Estimated by a model fitted to DFT

cubic BN, C on B's site next to Sb on B's site; ML-estimated HSE06; pair binding energy for a Fermi level at the valence band's top: -1.29 eV
m-HfO2, nearest-neighbor pair of a Fe atom at an interstitial site and a missing O atom; ML-HSE06; pair binding energy for a Fermi level at the host's own trapped hole's level: -1.48 eV
zinc-blende ZnTe, Ti substituting for Zn in the first coordination shell of a single As atom replacing Zn; surrogate HSE06; binding energy of the +3 complex: -0.46 eV
C-type Sc2O3, Ta at a site normally held by Sc next to a single H interstitial; ML-estimated HSE06; binding energy (positive if they attract) (Ta_Sc(+2) + H_i(+1) → Ta_Sc–H_i(+3)): -0.39 eV
HfZrO4 (Pc), Ta_Hf-Li_i complex, an ordered alloy; ML-predicted HSE06; binding energy (positive if they attract) (between neutral defects): 0.69 eV
beta-Ga2O3 (C2/m), substitutional lanthanum on the gallium sublattice next to magnesium in place of one gallium atom; ML-estimated HSE06; binding energy (positive if they attract) (La_Ga(0) + Mg_Ga(0) → La_Ga–Mg_Ga(0)): 0.38 eV
silicon, 1NN complex of substitutional In on the Si site with the Cl interstitial; ML-HSE06; complex binding energy, In_Si(-1) + Cl_i(+1) → In_Si–Cl_i(0): 0.73 eV
CuAu-I ordered InGaAs2 (P-4m2), Mo atom occupying a Ga site paired with a Sn atom occupying an In site, an ordered alloy; surrogate HSE06; energy gain upon Mo_Ga(+1) + Sn_In(+1) → Mo_Ga–Sn_In(+2): -0.25 eV
theta-Al2O3 (C2/m), Lu_Al-Li_i complex; surrogate HSE06; binding energy (positive if they attract) (Fermi level at the valence band's top): -0.12 eV
crystalline InGaZnO4, with Ga and Zn ordered in rows, complex of sodium at an indium site and tin on the zinc site; estimated HSE06; binding energy (positive if they attract) (Na_In(-1) + Sn_Zn(+2) → Na_In–Sn_Zn(+1)): 0.8 eV
rock-salt MgO, complex of Be at a Mg site and a Sr_Mg substitution; ML-predicted HSE06; complex binding energy for total charge -1: 0.43 eV
wurtzite aluminium nitride (P6₃mc), defect pair of B at the Al position and a vanadium interstitial; ML-estimated DFT-HSE06; pair binding energy (energy released on pairing) for B_Al⁰ + vanadiumᵢ⁺² ⇌ (B_Al–vanadiumᵢ)⁺²: 1.21 eV
zinc-blende SiGe (F-43m), substitutional Sb on the Si site paired with one W atom in place of a host Si atom at nearest-neighbour distance, an ordered alloy; estimated HSE06; E_B (neutral): 0.33 eV
hexagonal La2O3, F on O's site next to interstitial Ni; ML-estimated HSE06; binding energy of the pair in charge state 0: 0.4 eV
quartz-type GeO2, complex of a carbon atom occupying a germanium site and a hydrogen interstitial; ML-estimated HSE06; Fermi-level-dependent binding energy at mid-gap: 1.13 eV
zinc-blende GaP, S on P's site next to interstitial Be; estimated HSE06; binding energy in the neutral charge state: 0.32 eV